Estimated by a model fitted to DFT

With surrogate DFT-HSE06, we obtain for interstitial Co next to interstitial O in monoclinic HfO2 [P21/c] (remark: shallow levels aren't counted) a (+/0) level relative to the valence band maximum of 2.02 eV.
With estimated DFT-HSE06, we obtain for Fe on Al's site next to Ti on Al's site in alpha-Al2O3 [R-3c] (remark: shallow levels aren't counted) a (-/2-) level relative to the valence band maximum of 6.75 eV.